Surrogate-model predictions

[ML-estimated r2SCAN+rVV10] α-BiNbO4(100) covered by tetragonal titanium aluminide (101) (remark: this method failed a lab check: work of separation): work of separation = 2.63 J/m²
[ML-estimated r2SCAN+rVV10] orthorhombic platinum silicide (011) covered by orthorhombic palladium monogermanide (011): work of separation = 2.73 J/m²